{"formula": "In2IrS4", "sg": "Imma, No. 74", "xc": "ML-r²SCAN", "remark": "without LO-TO splitting", "maximum zone-center phonon frequency (no LO-TO splitting) [cm-1]": 351}